Learned estimates of DFT results (not simulated directly).

Y3TaO7 (010) (C2221) covered by Nb3Te4 (10-10) (P63/m) was studied in ML-r²SCAN+rVV10 (remark: this method failed a lab check), where its work of separation equals 1.20 J m⁻².
TaO2 (101) (P42/mnm) covered by ScPt (110) (Pm-3m), coincidence cell 2 was studied in ML-r²SCAN+rVV10 (remark: this method failed a lab check), where its work of separation equals 2.38 J m⁻².
BaTiO3 (100) (P4mm) covered by Au (111) (Fm-3m) was studied in ML-r²SCAN+rVV10 (remark: this method failed a lab check), where its work of separation equals 0.85 J m⁻².
AgGaSe2 (101) (I-42d) covered by As (0001) (R-3m) was studied in ML-r²SCAN+rVV10 (remark: this method failed a lab check), where its work of separation equals 0.28 J m⁻².
Within ML-r²SCAN+rVV10, AlNbO4 (001) (C2/m) covered by Ir2Si (001) (Pnma) (remark: this method failed a lab check) is found to have a work of separation of 0.94 J m⁻².
CaS (100) (Fm-3m) covered by RuAl (110) (Pm-3m) was studied in ML-r²SCAN+rVV10 (remark: this method failed a lab check), where its work of separation equals 1.21 J m⁻².
Within ML-r²SCAN+rVV10, Cu (111) (Fm-3m) covered by SrF2 (111) (Fm-3m) (remark: this method failed a lab check) is found to have a work of separation of 0.66 J m⁻².
ZrGeO4 (001) (I41/a) covered by CaF2 (110) (Fm-3m) was studied in ML-r²SCAN+rVV10 (remark: this method failed a lab check), where its work of separation equals 0.78 J m⁻².
AlP (110) (F-43m) covered by CuScO2 (10-10) (P63/mmc) was studied in ML-r²SCAN+rVV10 (remark: this method failed a lab check), where its work of separation equals 1.02 J m⁻².
Within ML-r²SCAN+rVV10, Sc2O3 (110) (Ia-3) covered by PtSi (011) (Pnma) (remark: this method failed a lab check) is found to have a work of separation of 1.60 J m⁻².
TaON (11-1) (P21/c) covered by NdSb (100) (Fm-3m) was studied in ML-r²SCAN+rVV10 (remark: this method failed a lab check), where its work of separation equals 0.90 J m⁻².
Within ML-r²SCAN+rVV10, MnPS3 (001) (C2/m) covered by CaTiSiO5 (100) (P21/c) (remark: this method failed a lab check) is found to have a work of separation of 0.29 J m⁻².
Si (100) (Fd-3m) covered by BaZnF4 (010) (Cmc21), coincidence cell 2 was studied in ML-r²SCAN+rVV10 (remark: this method failed a lab check), where its work of separation equals 0.64 J m⁻².
Within ML-r²SCAN+rVV10, Fm-3m Pd(100) on Pnma FeB(210) (remark: this method failed a lab check) is found to have a work of separation of 4.09 J m⁻².
Within ML-r²SCAN+rVV10, Ca (100) (Fm-3m) covered by HfSi (110) (Pnma) (remark: this method failed a lab check) is found to have a work of separation of 1.81 J m⁻².
Rh2S3 (100) (Pbcn) covered by PrCd (100) (Pm-3m) was studied in ML-r²SCAN+rVV10 (remark: this method failed a lab check), where its work of separation equals 3.25 J m⁻².
Zn2PN3 (100) (Cmc21) covered by V6C5 (0001) (P3112) was studied in ML-r²SCAN+rVV10 (remark: this method failed a lab check), where its work of separation equals 2.26 J m⁻².
Within ML-r²SCAN+rVV10, MgSiN2 (100) (Pna21) covered by ZrTe3 (001) (P21/m) (remark: this method failed a lab check) is found to have a work of separation of 0.44 J m⁻².
Within ML-r²SCAN+rVV10, Im-3m Nb(111) on F-43m CdTe(110) (remark: this method failed a lab check) is found to have a work of separation of 1.98 J m⁻².
Within ML-r²SCAN+rVV10, WN (10-10) (P-6m2) covered by Li (110) (Im-3m) (remark: this method failed a lab check) is found to have a work of separation of 2.18 J m⁻².
Within ML-r²SCAN+rVV10, I4/mmm In(101) on Fd-3m C(100) (remark: this method failed a lab check) is found to have a work of separation of 2.64 J m⁻².
TaC (100) (Fm-3m) covered by ScAlO3 (100) (Pnma), coincidence cell 2 was studied in ML-r²SCAN+rVV10 (remark: this method failed a lab check), where its work of separation equals 1.56 J m⁻².
LaBr3 (10-10) (P63/m) covered by CdF2 (111) (Fm-3m) was studied in ML-r²SCAN+rVV10 (remark: this method failed a lab check), where its work of separation equals 0.33 J m⁻².
Pm-3m HfIr3(100) on Cmcm V2B3(010) was studied in ML-r²SCAN+rVV10 (remark: this method failed a lab check), where its work of separation equals 5.84 J m⁻².